formula & functional & remark & static dielectric constant \\
\hline
a-As$_{29}$P$_{23}$Te$_{48}$ & ML-r²SCAN & a learned potential made the glass & 25.0 \\